# Estimates from a network trained on simulations for possibly hypothetical materials (not calculations)

With ML-r2SCAN+U, we obtain for Br2 Fe10 H2 O15 [C2] (remark: without LO-TO splitting) a top optical phonon of 2835 cm⁻¹.